Rough figures, taken from calculations and perturbed at random

compound  symmetry  system  functional  remark  result
4H-silicon carbide  P6_3mc, No. 186  C-site F complexed with Si-site vanadium  approximate HSE06  F_C–vanadium_Si(+4) may not be converged  (4+/3+) thermodynamic transition level above the valence band edge 0.13 eV
β-gallium(III) oxide  -  O-site C complexed with O-site C  approximate HSE06  -  (−/2−) thermodynamic transition level above the valence band edge 3.46 eV
α-aluminum oxide  R-3c, No. 167  O-site N complexed with Al-site Y  approximate HSE06  N_O–Y_Al(+4) may not be converged; the host may rearrange around N_O–Y_Al(+3); the host may rearrange around N_O–Y_Al(+4)  (4+/3+) thermodynamic transition level above the valence band edge 0.78 eV
wurtzite GaN  P63mc  B on Ga's site next to interstitial N  approximate HSE06  -  (+/0) thermodynamic transition level above the valence band edge 1.57 eV
ferroelectric orthorhombic hafnia  -  Hf-site Sc  approximate HSE06  the host may rearrange around Sc_Hf(+1)  (+/0) thermodynamic transition level above the valence band edge 0.09 eV
α-quartz silica  -  Si-site P complexed with interstitial O  approximate HSE06  -  (0/−) thermodynamic transition level above the valence band edge 2.99 eV
monoclinic ZrO2  P21/c  Sr on Zr's site  approximate HSE06  the host may rearrange around Sr_Zr(0)  (0/2−) thermodynamic transition level above the valence band edge 1.49 eV